Machine-learning estimates, not calculations

Rh(111) on W2C(101) (ζ-Fe2N type) | ML-r²SCAN+rVV10 (remark: this method has passed no lab check, and failed one on pairs that react) | work of separation: 4.86 J/m²
Nb2GaC(0001) (P6_3/mmc) grown on Mg(10-11) (P6_3/mmc) | ML-r²SCAN+rVV10 | work of separation: 3.07 J/m²
MoC(10-11) (P-6m2) grown on CuBr(110) (F-43m) | ML-r²SCAN+rVV10 (remark: this method failed a lab check: work of separation) | work of separation: 1.81 J/m²
P6/mmm LaGa2(10-12) on R-3m LiPb(10-11) | ML-r²SCAN+rVV10 | work of separation: 1.49 J/m²
IrO2(101) (P4_2/mnm) grown on Mo2N(100) (I4_1/amd) | ML-r²SCAN+rVV10 | work of separation: 3.46 J/m²
Mo5Si3(100) (I4/mcm) grown on BaCl2(100) (Pnma) | ML-r²SCAN+rVV10 (remark: this method failed a lab check: work of separation) | work of separation: 1 J/m²
AlP(100) (F-43m) grown on CaCd2Sb2(0001) (P-3m1) | ML-r²SCAN+rVV10 | work of separation: 1.08 J/m²
Ru(0001) (P6_3/mmc) grown on BaHI(001) (P4/nmm) | ML-r²SCAN+rVV10 (remark: this method failed a lab check: work of separation) | work of separation: 0.88 J/m²
Sc5Ge3(0001) (P6_3/mcm) grown on Ga2Te5(100) (I4/m) | ML-r²SCAN+rVV10 (remark: this method failed a lab check: work of separation) | work of separation: 2.51 J/m²
Pd(111) on Sr-ended SrHfO3(101) (orthorhombic perovskite type) | ML-r²SCAN+rVV10 (remark: this method failed a lab check: a work of adhesion's change between two substrates) | work of separation: 1.16 J/m²
In(001) (I4/mmm) grown on GaSe(0001) (P-6m2) | ML-r²SCAN+rVV10 (remark: this method failed a lab check: work of separation) | work of separation: 0.34 J/m²
Ti2InN(0001) (P6_3/mmc) grown on Cu2HgSiS4(010) (Pmn2_1) | ML-r²SCAN+rVV10 (remark: this method failed a lab check: work of separation) | work of separation: 3.18 J/m²
Pt2B(0001) (P6_3/mmc) grown on YNi2(111) (Fd-3m) | ML-r²SCAN+rVV10 | work of separation: 3.96 J/m²
SiTe2(0001) (P-3m1) grown on Dy(0001) (P6_3/mmc) | ML-r²SCAN+rVV10 | work of separation: 2.4 J/m²
Er(0001) (P6_3/mmc) grown on LuIr2(110) (Fd-3m) | ML-r²SCAN+rVV10 | work of separation: 4.44 J/m²
R-3c Zr3O(11-23) on Im-3m Fe(110) | ML-r²SCAN+rVV10 | work of separation: 4.14 J/m²
Ge2ON2(110) (Cmc2_1) grown on BaI2(100) (Pnma) | ML-r²SCAN+rVV10 | work of separation: 0.74 J/m²
CoAl(110) on Ta2B(101) (CuAl2 type) | ML-r²SCAN+rVV10 (remark: this method has passed no lab check, and failed one on pairs that react) | work of separation: 4.26 J/m²
TiC(100) (Fm-3m) grown on Ta2Si(101) (I4/mcm) | ML-r²SCAN+rVV10 | work of separation: 3.55 J/m²
Pnnm Pd2B(010) on P42/m PdS(001) | ML-r²SCAN+rVV10 (remark: this method failed a lab check: work of separation) | work of separation: 2.22 J/m²
SmRh(100) (Pm-3m) grown on SrNbO3(101) (Pnma) | ML-r²SCAN+rVV10 | work of separation: 3.09 J/m²
V(110) on B-ended HfB2(0001) (aluminium diboride structure) | ML-r²SCAN+rVV10 (remark: this method has passed no lab check, and failed one on pairs that react) | work of separation: 6.69 J/m²
LuMg(111) (Pm-3m) grown on TbVO4(110) (I4_1/amd) | ML-r²SCAN+rVV10 (remark: this method failed a lab check: work of separation) | work of separation: 2.31 J/m²
Fd-3m SrPd2(100) on P63/mmc Zr2InN(0001) | ML-r²SCAN+rVV10 | work of separation: 3.27 J/m²
Fm-3m NbC(100) on P-3m1 MgCl2(0001) | ML-r²SCAN+rVV10 (remark: this method failed a lab check: work of separation) | work of separation: 0.42 J/m²
Fd-3m YPt2(111) on P-31m Ta2N(0001) | ML-r²SCAN+rVV10 | work of separation: 5.33 J/m²
YSi(010) (Cmcm) grown on Hf2Te(001) (C2/m) | ML-r²SCAN+rVV10 | work of separation: 1.33 J/m²
WC(11-20) (P-6m2) grown on IrO2(100) (P4_2/mnm) | ML-r²SCAN+rVV10 | work of separation: 3.87 J/m²
Co(10-10) (P6_3/mmc) grown on Ti5Si3(10-11) (P6_3/mcm) | ML-r²SCAN+rVV10 | work of separation: 4.45 J/m²
Au(001) on TiO2(100) (rutile structure) | ML-r²SCAN+rVV10 (remark: this method failed a lab check: a work of adhesion's change between two substrates) | work of separation: 0.5 J/m²
V2AlC(0001) (P6_3/mmc) grown on PrCd(111) (Pm-3m) | ML-r²SCAN+rVV10 | work of separation: 2.8 J/m²
Pm-3m HoMg(110) on P-3m1 HfS2(0001) | ML-r²SCAN+rVV10 (remark: this method failed a lab check: work of separation) | work of separation: 1.64 J/m²